Estimated by a model fitted to DFT

crystal & space group & case & theory & remark & result \\
\hline
alpha-quartz GeO2 & P3121 & complex of a Mg atom occupying a Ge site and Ti in place of one Ge atom & estimated HSE06 & - & pair binding energy for a Fermi level at mid-gap 0.49 eV \\
θ-Al2O3 & C2/m & single H interstitial with a single Sn atom replacing Al as its nearest neighbour & estimated HSE06 & - & binding energy of the complex formed via Sn_Al(+1) + H_i(-1) → Sn_Al–H_i(0) 1.57 eV \\
SiC & P63mc & O migration by the vacancy mechanism, 4H, on Si's site, paired with a vacancy of Si, charge -2 & estimated r2SCAN & - & rate-limiting migration barrier 6.14 eV \\
quartz (SiO2) & P3221 & C replacing an O atom paired with a Si vacancy & estimated HSE06 & - & binding energy (positive if they attract) (Fermi level at the valence band's top) 10.2 eV \\
hafnon (HfSiO4) & - & first-neighbour pair formed by Co at an interstitial site and Ge occupying one Si site & surrogate HSE06 & - & association energy for Ge_Si(-2) + Co_i(-1) → Ge_Si–Co_i(-3) 0.16 eV \\
ZnTe & F-43m & H_i-Mn_i pair & estimated HSE06 & - & binding energy (positive if they attract) (H_i(-1) + Mn_i(+1) → H_i–Mn_i(0)) 1.05 eV \\
h-BN & - & fluorine atom at an interstitial site beside a N_B substitution & ML-estimated HSE06 & shallow levels aren't counted & thermodynamic 0/-1 level above the valence band 3.88 eV \\
BeO & P63mc & interstitial Cu atom in charge state -1, wurtzite & surrogate r2SCAN & - & kinetic barrier to long-range diffusion 0.72 eV \\
antiferrodistortive SrTiO3 & - & complex of a P_Ti substitution and a C_i interstitial & estimated HSE06 & shallow levels aren't counted & distance of the +5/+3 level below the conduction band 1.42 eV \\
o-HfO2 & Pca21 & Ni interstitial immediately neighbouring Na on the Hf sublattice & ML-predicted HSE06 & - & charge-neutral pair binding energy 5.51 eV \\
monoclinic ZrO2 & - & V_Zr-K_i pair & surrogate HSE06 & shallow levels aren't counted & -1/-3 level relative to the VBM 1.88 eV \\
cassiterite (SnO2) & - & Sb_Sn-Sc_Sn complex & ML-estimated HSE06 & shallow levels aren't counted & +2/+1 level below the conduction band minimum 2.84 eV \\
wurtzite ZnO & - & Ga at a site normally held by Zn directly beside the Mn_i defect & ML-HSE06 & - & reaction energy gain for Ga_Zn(+1) + Mn_i(+1) → Ga_Zn–Mn_i(+2) -0.52 eV \\
diamond & - & P at a C site next to Se in place of one C atom & ML-predicted HSE06 & - & binding energy of the -1 complex 1.8 eV \\
β-Si3N4 & - & complex of Ga on the Si sublattice and one La atom in place of a host Si atom at nearest-neighbour separation & ML-HSE06 & - & binding energy (positive if they attract) (Ga_Si(-1) + La_Si(0) → Ga_Si–La_Si(-1)) 0.2 eV \\
fluorite CaF2 & - & single Mg atom replacing Ca immediately neighbouring N substituting for F & ML-predicted HSE06 & shallow levels aren't counted & ε(+1/0) measured down from the conduction band edge 6.22 eV \\
zinc-blende BAs & - & interstitial C atoms [+2] & estimated r2SCAN & - & diffusion barrier 1.18 eV \\
2H-AlN & - & Ta on the Al site beside Re on the Al site & estimated HSE06 & - & stabilization energy of the pair in Re_Al(-1) + Ta_Al(0) → Re_Al–Ta_Al(-1) 1.2 eV \\
zircon (ZrSiO4) & - & single Al atom replacing Zr directly beside Ag occupying one Zr site & ML-estimated HSE06 & shallow levels aren't counted & position of the 0/-1 level above the VBM 0.77 eV \\
zinc-blende GaAs & - & extra, interstitial chlorine atom paired with a lithium atom at an interstitial site & ML-estimated HSE06 & - & energy lowering upon pairing, Cl_i(-1) + Li_i(+1) → Cl_i–Li_i(0) 0.64 eV \\
bulk 2H-MoS2 & - & H interstitial beside Fe at a Mo site & ML-HSE06 & shallow levels aren't counted & location of ε(0/-1) above the valence band edge 1.22 eV \\
silicon & - & Sb_Si substitutional defect in the first coordination shell of the Mn_i defect & ML-HSE06 & - & complex binding energy for total charge 0 0.2 eV \\
HfZrO4 & Pc & complex of a Cu_i interstitial and an extra, interstitial K atom, an ordered alloy & ML-HSE06 & - & binding energy (Fermi level at the host's own trapped hole's level) -0.44 eV \\
fcc Al & - & Cu_Al + V_Al complex & surrogate r2SCAN & - & long-range migration barrier 0.84 eV \\